Surrogate-model predictions

Task: estimate the ML-r2SCAN+rVV10 result for CuAl2(211) [I4/mcm] grown on YRh2(100) [Fd-3m].
Answer: work per unit area to separate the interface into two free surfaces 3.96 J/m²

Q: What does ML-r2SCAN+rVV10 give for Fm-3m Ir2P(100) on Cmcm TiSi2(010)?
A: The work per unit area to separate the interface into two free surfaces is 5.61 J/m².

Q: What does ML-r2SCAN+rVV10 give for Ir(111) on a LaInO3(001) substrate (remark: this method failed a lab check: a work of adhesion's change between two substrates)?
A: The reversible work per unit area to separate the interface into two free surfaces is 1.89 J/m².

Q: What does ML-r2SCAN+rVV10 give for VB(111) [Cmcm] grown on Na(110) [Im-3m]?
A: The work per unit area to separate the interface into two free surfaces is 1.32 J/m².

Task: estimate the ML-r2SCAN+rVV10 result for P63/mmc SrCuAs(10-10) on P42/mnm TiO2(100).
Answer: work per unit area to separate the interface into two free surfaces 0.58 J/m²

Task: estimate the ML-r2SCAN+rVV10 result for BaNbO3(110) [Pm-3m] grown on RbLuO2(0001) [R-3m] (remark: this method failed a lab check: work of separation).
Answer: work per unit area to separate the interface into two free surfaces 0.33 J/m²

Q: What does ML-r2SCAN+rVV10 give for Zn(0001) [P6_3/mmc] grown on SrGa4(101) [I4/mmm]?
A: The work per unit area to separate the interface into two free surfaces is 1.25 J/m².

Q: What does ML-r2SCAN+rVV10 give for AlGaAs2(100) [P-4m2] [zincblende (110)] grown on Ba2ZnAs2(010) [Ibam]?
A: The work per unit area to separate the interface into two free surfaces is 0.61 J/m².

Task: estimate the ML-r2SCAN+rVV10 result for CoSi(111) [P2_13] grown on TiIr3(111) [Pm-3m].
Answer: work per unit area to separate the interface into two free surfaces 4.43 J/m²

Q: What does ML-r2SCAN+rVV10 give for SrSnO3(010) [Pnma] grown on NaLuS2(10-14) [R-3m]?
A: The work per unit area to separate the interface into two free surfaces is 1.93 J/m².

Task: estimate the ML-r2SCAN+rVV10 result for NbTe4(111) [P4/mcc] grown on NaBiO3(0001) [R-3] (remark: this method failed a lab check: work of separation).
Answer: work per unit area to separate the interface into two free surfaces 0.31 J/m²

Task: estimate the ML-r2SCAN+rVV10 result for P63/mcm Zr5Si3(0001) on P4/mbm YB4(100).
Answer: work per unit area to separate the interface into two free surfaces 3.89 J/m²